Estimated by a model fitted to DFT

| Compound | Space group | Case | Method | Binding energy (energy cost of separating the pair) for (Cu_i–O_i)^{3+} from Cu_i^{2+} + O_i^{+} [eV] |
|---|---|---|---|---|
| θ-aluminum oxide | #12 | (Cu_i–O_i) defect complex | surrogate HSE | -0.22 |